These calculated values have been blurred a little, so none is exact

approximate HSE06 run on diamond-cubic Ge (space group Fd-3m), Sb on Ge's site next to interstitial F finished: pair binding energy (positive means attraction) for (Sb_Ge–Fᵢ)⁰ formed from Sb_Ge⁺ + Fᵢ⁻ = 0.51 eV
approximate HSE06 run on cubic Y2O3 (space group Ia-3), F on O's site next to N on O's site (remark: F_O–N_O(+5) may not be converged) finished: pair binding energy (positive means attraction) for (F_O–N_O)⁵⁺ formed from F_O⁺ + N_O⁴⁺ = -1.51 eV
approximate HSE06 run on baddeleyite (zirconium oxide), La substituting for Zr adjacent to Sr substituting for Zr (remark: the host may rearrange around La_Zr–Sr_Zr(0); the host may rearrange around La_Zr(+2); the host may rearrange around Sr_Zr(+2)) finished: pair binding energy (positive means attraction) for Fermi level at the host's own trapped hole's level = 0.09 eV
approximate HSE06 run on beta-Ga2O3 (space group C2/m), In on Ga's site next to interstitial Li finished: pair binding energy (positive means attraction) for (In_Ga–Liᵢ)⁺ formed from In_Ga⁰ + Liᵢ⁺ = 0.11 eV
approximate HSE06 run on wurtzite GaN (space group P63mc), Fe on Ga's site next to In on Ga's site finished: pair binding energy (positive means attraction) for neutral pair from neutral constituents = -0.13 eV
approximate HSE06 run on molybdenite (molybdenum(IV) sulfide) (space group P6₃/mmc), N substituting for S adjacent to Ti substituting for Mo finished: pair binding energy (positive means attraction) for (N_S–Ti_Mo)⁻ formed from N_S⁰ + Ti_Mo⁻ = 0.33 eV
approximate HSE06 run on c-elemental silicon, Bi at a substitutional site adjacent to Zn at a substitutional site finished: pair binding energy (positive means attraction) for (Bi_Si–Zn_Si)⁰ formed from Bi_Si⁺ + Zn_Si⁻ = 1.2 eV
approximate HSE06 run on HfO2 (space group Pca21), Mg on Hf's site next to Ti on Hf's site (remark: the host may rearrange around Mg_Hf–Ti_Hf(0); the host may rearrange around Mg_Hf(0)) finished: pair binding energy (positive means attraction) for (Mg_Hf–Ti_Hf)⁰ formed from Mg_Hf⁰ + Ti_Hf⁰ = 1.17 eV